Neural-network predictions for known or invented materials:

- Al1 Zn8 (space group I4/mmm): ML-r2SCAN ΔE_f 0.04 eV per atom